Calculated results with some random noise added

1. monoclinic hafnium oxide [P2_1/c], complex formed by barium at the hafnium position and yttrium at the hafnium position (BaHf–YHf): approximate HSE06 hybrid DFT (remark: Ba_Hf–Y_Hf(0) has rearranged away from the named sites; the host may rearrange around Ba_Hf–Y_Hf(0); the host may rearrange around Ba_Hf(0)) pairing energy (> 0 is attractive) for neutral defects 0.53 eV